Values estimated by a neural network.

ML-HSE run on cubic VAlAsO₆ (#216) finished: electronic contribution to the polarizability = 10.8 Å³ per formula unit
ML-r2SCAN+rVV10 with HSE06 band edges run on Cd4Te3S (R3m), Ni on Te's site, in the growth that favours it most (remark: further charges may be stable) finished: defect formation energy at the valence band maximum (q = -1) = 2.63 eV
ML-r²SCAN run on tetragonal AgScS₂O₈ (#128) finished: ZPE = 89 meV/atom
ML-r2SCAN+U shifted to the HSE06 gap run on triclinic Cu₄Zn₂V₃B₂O₁₇ (#1) finished: optical anisotropy Δn in the long-wavelength limit = 0.195
ML-r²SCAN run on orthorhombic SnHf₃O (#63) finished: vl = 4.25 km/s
ML-r²SCAN run on tetragonal Ti₂GeSiSb₂ (#115) finished: DOS at EF = 0.314 per eV per atom
ML-r²SCAN run on orthorhombic Sn₄InSc₃S₉ (#71) finished: elastic constant C13 = 42 GPa
ML-r²SCAN run on orthorhombic Au₃Ag₂Ni₃ (#71) finished: interband ε2 at 0.75 eV = 55
ML-r²SCAN run on tetragonal PdNiAl₂ (#123) finished: visible transmittance T_vis at a film thickness of 10 nm = 45.9 %
ML-r2SCAN+rVV10 run on cubic C (100) covered by cubic Ar (111) finished: shortest interatomic distance across the interface = 3.47 Å
ML-r²SCAN run on monoclinic trisodium niobate (Na₃NbO₄) (#13) finished: below-gap reflectance = 0.083
ML-r²SCAN run on monoclinic AgAc₂LiO₄ (#4) finished: DFT+SOC formation energy = -2.65 eV atom⁻¹